compound	space group	method	CBM effective mass [m_0]
SrPoO3	P1	ML-r2SCAN	1.2
rhombohedral C12H24N3O12Tb	R3	ML-r²SCAN+rVV10	11
Ga4SnSe7	Pc	ML-r²SCAN+rVV10	0.4
orthorhombic Dy(HPO3)(H2PO2)·2H2O	P212121	ML-r²SCAN+rVV10	2.5
BaErAl3SiO3N4	P63mc	ML-r2SCAN	0.5
rhombohedral YBi(BO3)2	R-3	ML-r2SCAN	1.2
triclinic V2MoSiO6	P1	ML-r²SCAN+U	6
orthorhombic NaAgSrBr4	Imma	ML-r²SCAN+rVV10	0.4
orthorhombic C6H2CaO4S	Pbcm	ML-r²SCAN+rVV10	4
monoclinic C4H4N4Cl2	P21/c	ML-r²SCAN+rVV10	4
monoclinic K2P8O21	C2/m	ML-r2SCAN	0.6
monoclinic Ca5MgO6	C2	ML-HSE06 with spin-orbit coupling where it matters, over all directions	0.6
monoclinic BaGaRhO5	C2/c	ML-r²SCAN+U	2.4
Mg3Co4O9	R3	ML-r2SCAN	2.7
Zn2YH5	P21	ML-r2SCAN	0.8
triclinic Sn3O2F4	P-1	ML-r²SCAN+U	0.8
tetragonal Ca3CdSe4	I4/mmm	ML-r²SCAN+rVV10	0.26
RbLaFeO3	Cmcm	ML-r²SCAN+U	0.7
Li4GaSbO6	Amm2	ML-r2SCAN	0.5
Ag2TeBr4	I4/m	ML-r²SCAN+rVV10	1.1
tetragonal CoAl2Se4	I-4	ML-r²SCAN+rVV10	5
MgPuTeO6	P-31c	ML-r2SCAN	13
Cs3Ta2Fe5O13	P212121	ML-r²SCAN+U	20
monoclinic CuMgAs2O7	C2	ML-r2SCAN	13
B13H13ClP4O	P-1	ML-r²SCAN+rVV10	5
Ba3PbBr8	I4/mmm	ML-r²SCAN+rVV10	0.9
trigonal Na4Li4Co6Te4O21	P31c	ML-r2SCAN	1.2
rhombohedral Ni2O(O2)	R-3m	ML-r²SCAN+U	1.2
ZrOSe	P4/nmm	ML-HSE06 with spin-orbit coupling where it matters, over all directions	0.5
rhombohedral K3In2Cl9	R-3c	ML-r²SCAN+rVV10	0.6
triclinic LaMg3Zn3Si3As9	P-1	ML-r2SCAN	0.5
C28H22Cd3O20P4	P-1	ML-r2SCAN	6